Rough figures, taken from calculations and perturbed at random

With approximate r²SCAN, we obtain for Mn<sub>i</sub> diffusion in ordered zinc-blende InGaAs<sub>2</sub> (doubly positive, unpaired electrons: 5) an E<sub>mig</sub> within the (0 0 1) plane of 0.75 eV.
Calculations on P migration by the interstitial mechanism in ZnO (P63mc) (wurtzite, charge +5) with approximate r²SCAN (remark: r2SCAN's barrier changed by +0.45 eV from the smaller supercell to the larger, so it may not be converged in the cell's size; In r2SCAN another form that isn't compact lies up to 0.2 eV below the one that the barrier counts from) yield a 3D migration barrier of 3.04 eV.